Within ML-r2SCAN+rVV10, Sr3Co2Te2 [P-3m1] is found to have a magnetic moment per atom of 0.000 μB per atom.
Within ML-r2SCAN+rVV10, RbTh3AsI6Cl12 [P2/c] is found to have an energy separation to the next conduction band of 0.17 eV.